Surrogate-model predictions

ML-estimated r2SCAN+rVV10 run on hafnium oxide (010) (Pbca) deposited on indium tantalate (010) finished: work of separation = 2.86 J/m²
ML-estimated r2SCAN+rVV10 run on palladium(001) bonded to yttrium tantalate (−111) (remark: this method failed a lab check: a work of adhesion's change between two substrates) finished: work of separation = 1.06 J/m²
ML-estimated r2SCAN+rVV10 run on Ce(111) on Mo-ended Mo3Si(110) (A15 structure) (remark: this method has passed no lab check, and failed one on pairs that react) finished: work of separation = 3.76 J/m²
ML-estimated r2SCAN+rVV10 run on tetragonal molybdenum dioxide (101) deposited on hexagonal boron nitride (0001) (remark: this method failed a lab check: work of separation) finished: work of separation = 0.39 J/m²
ML-estimated r2SCAN+rVV10 run on Nb3Au(100) deposited on calcium orthogermanate (100) (remark: this method failed a lab check: work of separation) finished: work of separation = 1.55 J/m²
ML-estimated r2SCAN+rVV10 run on I4/mmm TiGa3(112) on Cmc21 Si2N2O(110) (remark: this method failed a lab check: work of separation) finished: work of separation = 2.01 J/m²
ML-estimated r2SCAN+rVV10 run on Pm-3m Ni3Si(111) on Im-3m Mo(110) finished: work of separation = 4.85 J/m²
ML-estimated r2SCAN+rVV10 run on ruthenium(0001) bonded to V-terminated vanadium aluminum carbide (0001) (remark: this method has passed no lab check, and failed one on pairs that react) finished: work of separation = 6 J/m²
ML-estimated r2SCAN+rVV10 run on lanthanum bismuthide (100) deposited on sodium fluoride (100) (remark: this method failed a lab check: work of separation) finished: work of separation = 0.56 J/m²
ML-estimated r2SCAN+rVV10 run on dinickel silicide (001) deposited on molybdenum phosphide (10-11) finished: work of separation = 3.56 J/m²
ML-estimated r2SCAN+rVV10 run on Mg4Nb2O9(0001) deposited on sodium phosphide (0001) finished: work of separation = 1.87 J/m²
ML-estimated r2SCAN+rVV10 run on K2PtS2(011) deposited on barium zinc fluoride (110) finished: work of separation = 0.83 J/m²
ML-estimated r2SCAN+rVV10 run on δ-NbN(100) deposited on Ti5Te4(100) finished: work of separation = 0.62 J/m²
ML-estimated r2SCAN+rVV10 run on calcium magnesium nitride (0001) deposited on OsAl2(101) finished: work of separation = 2.04 J/m²
ML-estimated r2SCAN+rVV10 run on Nb3B2(110) deposited on mercuric fluoride (110) (remark: this method failed a lab check: work of separation) finished: work of separation = 4.89 J/m²
ML-estimated r2SCAN+rVV10 run on Zr2InN(10-10) deposited on indium germanate (010) (remark: this method failed a lab check: work of separation) finished: work of separation = 2.18 J/m²
ML-estimated r2SCAN+rVV10 run on titanium aluminide (110) deposited on PZT 50/50 (100) [perovskite (110)] (remark: this method failed a lab check: work of separation) finished: work of separation = 2.5 J/m²
ML-estimated r2SCAN+rVV10 run on ruthenium disulfide (100) deposited on tetragonal zirconia(001) finished: work of separation = 0.83 J/m²
ML-estimated r2SCAN+rVV10 run on monoclinic gallium oxide (100) deposited on magnesium silicon arsenide (101) finished: work of separation = 0.66 J/m²
ML-estimated r2SCAN+rVV10 run on iridium(111) bonded to La-terminated lanthanum oxyorthosilicate (010) (remark: this method failed a lab check: a work of adhesion's change between two substrates) finished: work of separation = 1.08 J/m²
ML-estimated r2SCAN+rVV10 run on tantalum diboride (0001) deposited on yttrium monoselenide (100) finished: work of separation = 2.57 J/m²
ML-estimated r2SCAN+rVV10 run on NdCd(111) deposited on cadmium(0001) finished: work of separation = 1.59 J/m²
ML-estimated r2SCAN+rVV10 run on zinc chromite (100) deposited on LiAlSi(100) finished: work of separation = 3.06 J/m²
ML-estimated r2SCAN+rVV10 run on F-43m GaN(110) on Cc Ga2Se3(010) finished: work of separation = 0.86 J/m²
ML-estimated r2SCAN+rVV10 run on niobium-germanium(111) deposited on arsenic(0001) finished: work of separation = 2.79 J/m²
ML-estimated r2SCAN+rVV10 run on bismuth(0001) deposited on PtAl(111) finished: work of separation = 1.53 J/m²
ML-estimated r2SCAN+rVV10 run on vanadium nitride (100) deposited on YNi2(100) finished: work of separation = 2.41 J/m²
ML-estimated r2SCAN+rVV10 run on P-6m2 WN(10-10) on Fm-3m GeTe(100) (remark: this method failed a lab check: work of separation) finished: work of separation = 0.91 J/m²
ML-estimated r2SCAN+rVV10 run on Sc(0001) on Nb-ended Nb2AlC(0001) (211 MAX structure) (remark: this method has passed no lab check, and failed one on pairs that react) finished: work of separation = 4.01 J/m²
ML-estimated r2SCAN+rVV10 run on P63/mmc Ti(0001) on Pnma Ir2Si(001) finished: work of separation = 5.72 J/m²
ML-estimated r2SCAN+rVV10 run on yttrium nitride (100) deposited on aluminum nitride (10-10) finished: work of separation = 1.71 J/m²
ML-estimated r2SCAN+rVV10 run on Fm-3m VH2(110) on Im-3m W(100) finished: work of separation = 4.41 J/m²